# Output of a DFT surrogate for real and hypothetical materials (not first-principles results)

ML-r2SCAN meta-GGA run on BeNbO7SrTa (Pmc21) finished: εs = 36.2
ML-r2SCAN meta-GGA run on Hf (P63/mmc), dilute Zn solute finished: solution enthalpy referenced to the pure solute element = 0.03 eV